Estimates for ideal, clean interfaces

monoclinic Te2O5(100) deposited on rhombohedral Sb2TeSe2(0001) by ML-estimated r²SCAN+rVV10 => work of interfacial separation 0.33 J m⁻²
ζ-Fe2N-structured W2C(111)–Ce(001) interface by ML-estimated r²SCAN+rVV10 (remark: this method has passed no lab check, and failed one on pairs that react) => work of separation (WoS) 3.72 J m⁻²
face-centered cubic Rh(110) deposited on cubic ZnSe(111)B by ML-estimated r²SCAN+rVV10 (remark: this method failed a lab check: work of separation) => work of interfacial separation 2.01 J m⁻²
tetragonal YSi2(101) deposited on body-centered cubic Li(110) by ML-estimated r²SCAN+rVV10 => work of interfacial separation 1.76 J m⁻²
NaCl-type ThSe(100) deposited on orthorhombic SrHfO3(101) by ML-estimated r²SCAN+rVV10 (remark: this method failed a lab check: work of separation) => work of interfacial separation 1.46 J m⁻²
Cmcm ScGe(111) on Im-3m Nb(100) by ML-estimated r²SCAN+rVV10 => work of interfacial separation 2.88 J m⁻²
tetragonal Hf3Ge2(110) deposited on hexagonal MoN(11-20) by ML-estimated r²SCAN+rVV10 => work of interfacial separation 3.99 J m⁻²
cubic Ta3Al2C(110) deposited on monoclinic TaSe3(001) by ML-estimated r²SCAN+rVV10 => work of interfacial separation 2.21 J m⁻²
orthorhombic Rh2S3(100) deposited on tetragonal InGaAs2(001) [zincblende (100)] by ML-estimated r²SCAN+rVV10 => work of interfacial separation 1.26 J m⁻²
Rh(001) on LaInO3(001) (orthorhombic perovskite structure) by ML-estimated r²SCAN+rVV10 (remark: this method failed a lab check: a work of adhesion's change between two substrates) => work of separation (WoS) 2.15 J m⁻²
Cu3Au-type NbIr3(111) deposited on cubic CoSi2(110) by ML-estimated r²SCAN+rVV10 => work of interfacial separation 4.67 J m⁻²
P63mc ZnS(10-10) on Fm-3m PbSe(111) by ML-estimated r²SCAN+rVV10 => work of interfacial separation 0.36 J m⁻²
Fm-3m Pt(111) on Pnma BaBr2(001) by ML-estimated r²SCAN+rVV10 (remark: this method failed a lab check: work of separation) => work of interfacial separation 0.82 J m⁻²
orthorhombic perovskite-structured SrSnO3(001)–RuAl(110) interface by ML-estimated r²SCAN+rVV10 (remark: this method failed a lab check: a work of adhesion's change between two substrates) => work of separation (WoS) 2.36 J m⁻²
Ibam V6Si5(110) on I4/mmm HfH2(101) by ML-estimated r²SCAN+rVV10 => work of interfacial separation 2.94 J m⁻²
cubic HfB12(111) deposited on rhombohedral Ti2O3(0001) by ML-estimated r²SCAN+rVV10 => work of interfacial separation 3.83 J m⁻²
W-terminated tungsten carbide-structured WC(0001)–AgMg(110) interface by ML-estimated r²SCAN+rVV10 (remark: this method has passed no lab check, and failed one on pairs that react) => work of separation (WoS) 3.14 J m⁻²
Fm-3m Ir(111) on F-43m GaAs(111)A by ML-estimated r²SCAN+rVV10 (remark: this method failed a lab check: work of separation) => work of interfacial separation 2.26 J m⁻²
tetragonal CuMnAs(100) deposited on rhombohedral RbPrSe2(0001) by ML-estimated r²SCAN+rVV10 (remark: this method failed a lab check: work of separation) => work of interfacial separation 0.34 J m⁻²
L12 TmIn3(110) deposited on orthorhombic Te2SO7(010) by ML-estimated r²SCAN+rVV10 (remark: this method failed a lab check: work of separation) => work of interfacial separation 1.18 J m⁻²
orthorhombic ScGe(111) deposited on orthorhombic MoO3(100) by ML-estimated r²SCAN+rVV10 (remark: this method failed a lab check: work of separation) => work of interfacial separation 1.7 J m⁻²
Pnma Pd3B(001) on Fd-3m Si(110) by ML-estimated r²SCAN+rVV10 (remark: this method failed a lab check: work of separation) => work of interfacial separation 3.16 J m⁻²
orthorhombic AuSn4(110) deposited on tetragonal Ba2Nb5O9(001) by ML-estimated r²SCAN+rVV10 => work of interfacial separation 0.94 J m⁻²
trigonal PtSe2(0001) deposited on cubic SrS(100) by ML-estimated r²SCAN+rVV10 (remark: this method failed a lab check: work of separation) => work of interfacial separation 0.4 J m⁻²